formula & symmetry & case & method & remark & result \\
\hline
BaAg$_{3}$Te$_{3}$ & #71 & (1 1 0) face & ML-r²SCAN+rVV10 & - & workfunction 4.95 eV \\
Ge$_{0.59375}$Si$_{0.40625}$/Ge$_{0.5}$Si$_{0.5}$ interface (substrate: GaP(110)) & - & - & ML-HSE06 + spin-orbit coupling & this method failed a lab check & conduction band offset ΔE$_{c}$ (positive if lower in Si$_{0.40625}$Ge$_{0.59375}$) -0.04 eV \\
a-Bi$_{49}$Si$_{9}$B$_{4}$S$_{38}$ (at.%) & - & - & ML-r²SCAN+rVV10 & a learned potential made the glass & modulus of elasticity in tension 24.8 GPa \\
Si$_{3}$N$_{4}$ (10$\bar{1}$0) (P6$_{3}$/m)/Pd$_{2}$Si (0001) (P$\bar{6}$2m) interface & - & - & ML-r²SCAN+rVV10 & this method failed a lab check & work of separation per unit area 2.53 J/m^2 \\
Fm-3m Ag(111) on Pa-3 RuTe2(100) & - & - & ML-r²SCAN+rVV10 & this method failed a lab check & work of separation per unit area 1.30 J/m^2 \\
In & #139 & dilute Al impurity & ML-r2SCAN & - & E$_{sol}$ relative to the pure solute element 0.55 eV \\
a-Al$_{0.71}$Si$_{0.29}$O$_{0.93}$N$_{0.48}$ & - & - & an ML model of a learned potential & - & density (d) 2.90 g/cc \\
Ge/CdS interface (substrate: InAs(110)) & - & - & ML-HSE06 + spin-orbit coupling & this method failed a lab check & conduction band offset ΔE$_{c}$ (positive if lower in Ge) 0.30 eV \\
AlCr$_{4}$Ga$_{3}$As$_{4}$O$_{24}$ & #19 & - & ML-HSE06 & - & electronic part of the relative permittivity (ε$_{el}$) 3.73 \\
LiTlRe$_{2}$O$_{8}$ & #164 & - & ML-r²SCAN+rVV10 & - & conduction-band effective mass 3.4 m0 \\
FeIrB & #127 & (1 1 1) face & ML-r2SCAN & - & γ$_{surf}$ 2.32 J/m^2 \\
KNa$_{7}$Bi$_{8}$Te$_{2}$S$_{14}$ & #162 & (2$\bar{1}$$\bar{1}$2) face & ML-r2SCAN & - & γ$_{surf}$ 0.32 J/m^2 \\
TlSr$_{3}$HfO$_{6}$ & #15 & - & ML-HSE06 & - & predicted bandgap 1.64 eV \\
a-Al$_{16}$Sb$_{26}$Te$_{58}$ (at.%) & - & - & ML-r²SCAN+rVV10 & a learned potential made the glass & formation energy per atom (E$_{form}$) -0.16 eV atom⁻¹ \\
CaSb$_{2}$Te$_{4}$ & #166 & (0001) face & ML-r²SCAN+rVV10 & - & E$_{vac}$ − E$_{VBM}$ 5.33 eV \\
Mg3Te2Se & Cc & F on Se's site & ML-HSE06 & further charges may be stable & trap level E$_{t}$ − E$_{v}$ (0/-) 2.53 eV \\
Ac$_{14}$CoTe$_{7}$Se$_{9}$ & #4 & - & ML-r2SCAN & - & intrinsic resistivity at 300 K 100 uOhm cm \\
CuZrO$_{3}$ & #2 & (1 1 $\bar{1}$) face, from the bulk band edges & ML-HSE06 & - & E$_{vac}$ − E$_{VBM}$ 7.20 eV \\
Nd2O2Se & I4/mmm & - & ML-r2SCAN & - & electronic part of the relative permittivity (ε$_{el}$) 5.60 \\
ZrTe$_{14}$Mo$_{6}$Rh & #12 & - & ML-r²SCAN+rVV10 & - & formation energy per atom -0.38 eV atom⁻¹ \\
film of Si (100) (Fd$\bar{3}$m) on BaAgP (0001) (P6$_{3}$/mmc) & - & - & ML-r²SCAN+rVV10 with HSE06 band edges & - & valence band offset ΔE$_{v}$ (positive if lower in BaAgP) -0.47 eV \\
Sc3As4 & C2/m & neutral As vacancy, As-rich & ML-r²SCAN+rVV10 & - & ΔE$_{f}$ 0.85 eV \\
BaMoF7 & P21/c & - & ML-r²SCAN+U & - & B$_{0}$ 33.6 GPa \\
C$_{10}$H$_{12}$ClNO$_{3}$S & #4 & - & ML-r²SCAN+rVV10 & - & conduction-band effective mass 6.6 m0 \\
monolayer BiOI on VN(100) & - & - & ML-r²SCAN+rVV10 with HSE06 band edges & this method failed a lab check & Φ$_{Bn}$ -0.51 eV \\
MoP$_{2}$ (010) (Cmc2$_{1}$)/CoGa (110) (Pm$\bar{3}$m) interface & - & - & ML-r²SCAN+rVV10 & this method failed a lab check & work of separation per unit area 2.22 J/m^2 \\
KNb0.5Sb0.5O3/AgSbO3 on SrSn0.5Ti0.5O3(001) & - & - & an ML model of a dielectric-dependent hybrid + spin-orbit coupling & this method failed a lab check & valence band offset ΔE$_{v}$ (positive if lower in AgSbO$_{3}$) -1.01 eV \\
BaGa2As2O7 & Ccce & - & ML-HSE06 & - & predicted bandgap 5.26 eV \\
BaAl$_{2}$O$_{4}$ & #9 & - & ML-r²SCAN+rVV10 & without LO-TO splitting & highest Γ-point phonon frequency 912 cm^-1 \\
Ga$_{0.9375}$Al$_{0.0625}$As/In$_{0.3125}$Al$_{0.1875}$Ga$_{0.5}$As interface (substrate: GaAs(001)) & - & - & ML-HSE06 + spin-orbit coupling & this method failed a lab check & valence band offset ΔE$_{v}$ (positive if lower in In$_{0.3125}$Al$_{0.1875}$Ga$_{0.5}$As) -0.06 eV \\
Pb$_{0.5}$Sr$_{0.5}$SnO$_{3}$/PbSnO$_{3}$ interface (substrate: Sr$_{0.5}$Pb$_{0.5}$ZrO$_{3}$(001)) & - & - & an ML model of a dielectric-dependent hybrid + spin-orbit coupling & this method failed a lab check & conduction band offset ΔE$_{c}$ (positive if lower in Sr$_{0.5}$Pb$_{0.5}$SnO$_{3}$) -0.04 eV \\
Tl$_{2}$LaPaSe$_{4}$ & #10 & - & ML-HSE06 & - & predicted bandgap 0.06 eV \\